formula & space group & case & theory & remark & result \\
\hline
(0001)-oriented SrCo2F6 surface & P-31m, trigonal & from the bulk band edges & ML-r2SCAN+U & - & ionization potential 5.32 eV \\
ScAlBi2S6 & P-1 & - & ML-r2SCAN and r2SCAN+rVV10 & - & electronic permittivity 8.6 \\
Cu3Sn(001) on top of hexagonal BN(0001) & - & - & ML-r2SCAN+rVV10 with HSE06 band edges & this method failed a lab check & electron barrier 3.06 eV \\
Al(110)/Rh2P(110) stack & - & - & ML-r2SCAN+rVV10 & this method failed a lab check & work of separation 3.50 J/m² \\
In0.375Ga0.625As/In0.75Al0.25P on GaAs(110) & - & - & ML-HSE06 + spin-orbit coupling & this method failed a lab check & electron barrier from the first layer into the second 0.44 eV \\
BiCrGeO5 & P-1 & (132) surface, from the bulk band edges & ML-r2SCAN+U & - & ionization potential 6.17 eV \\
SrVO3 on a Si(100) substrate & - & - & ML-r2SCAN with HSE06 band edges & this method failed a lab check & electron barrier 0.50 eV \\
Y2ScMg3 & P4/mmm, tetragonal & - & ML-r2SCAN & - & resistivity at 300 K 37.9 μΩ cm \\
Ta3Cr8Ga & P3m1 & - & ML-r2SCAN, quasi-harmonic to first order & - & mean linear thermal expansion at 300 K by r2SCAN 5.8 10⁻⁶/K \\
melt-quenched amorphous gallium-silicon-antimony (41 at.% Ga, 5 at.% Si and 54 at.% Sb) & - & - & ML-r2SCAN+D3 & a learned potential made the glass & formation energy -0.22 eV/atom \\
Ti3Pd5 on a Si(100) substrate, with interfacial H & - & - & ML-r2SCAN with HSE06 band edges & this method failed a lab check & electron barrier 0.50 eV \\
K(100)/ScTaO4(010) stack & - & - & ML-r2SCAN+rVV10 & this method failed a lab check & work of separation 0.52 J/m² \\
Hf4TiSi2HgN10 & P-1, triclinic & - & ML-r2SCAN & - & electronic permittivity 7.91 \\
HfBe3Ni3Mo & R3, rhombohedral & - & ML-r2SCAN & - & plasma frequency 2.23 eV \\
Ca12H4Si3O16 & P-4, tetragonal & - & ML-r2SCAN+U & - & mean linear thermal expansion at 300 K 12.3 ppm/K \\
melt-quenched amorphous In-Al-Zn-Ga-O (cation ratio In:Al:Zn:Ga = 38:38:13:11) & - & - & ML-r2SCAN & a learned potential made the glass & static dielectric constant 12.2 \\
EuAu & Cmcm, orthorhombic & - & ML-r2SCAN & - & shear modulus 19.0 GPa \\
V2OF8 & P-1 & - & ML-r2SCAN+U and HSE06 & - & electronic permittivity 2.56 \\
NiV2Se4S2 & C2/m & - & ML-r2SCAN+rVV10 & - & predicted band gap 0.00 eV \\
amorphous HfMgO3 on SiGe3 & - & - & ML-r2SCAN with hybrid band edges & a learned potential made the glass; this method failed a lab check & electron barrier 2.52 eV \\
1L-GaS/MoSi2(110) interface & - & - & ML-r2SCAN+rVV10 & - & unrelaxed work of separation 0.58 J/m² \\
La4Mg3Zn3Cr4 & Amm2, orthorhombic & - & ML-r2SCAN & - & plasma frequency 1.79 eV \\
Ba3AlZn17Co12 & P4/mmm, tetragonal & - & ML-r2SCAN & - & formation energy -0.05 eV/atom \\
AsTeSe2 & P1, triclinic & at T = 300 K & ML-r2SCAN+rVV10 & - & isotopically pure lattice thermal conductivity 0.48 W/(m K) \\
NaSbO3/BiGaO3 heterojunction grown on NdScO3(001) & - & - & an ML model of a dielectric-dependent hybrid + spin-orbit coupling & this method failed a lab check & electron barrier from the first layer into the second 1.70 eV \\
Co2AgTe & P-3m1, trigonal & - & ML-r2SCAN & - & shear modulus 15.9 GPa \\
La3In on ZnSe(110) & - & - & ML-r2SCAN & - & interface energy -2.97 J/m² \\
F-43m CdS(110) on Fd-3m ZnAl2O4(100), fit 2 & - & - & ML-r2SCAN+rVV10 with HSE06 band edges & - & valence offset (film less substrate) 1.82 eV \\
CaCu2Zn5 & Immm, orthorhombic & - & ML-r2SCAN & - & predicted band gap 0.00 eV \\
Ba2YAlTe5 & Cmc21 & - & ML-r2SCAN and r2SCAN+rVV10 & - & electronic permittivity 6.81 \\
(101)-oriented FeGa2 surface & I4/mcm, tetragonal & - & ML-r2SCAN & - & adsorption energy of F by r2SCAN -0.77 eV \\
MnMo2S4 & C2/m, monoclinic & - & ML-r2SCAN & - & electronic permittivity 13.4 \\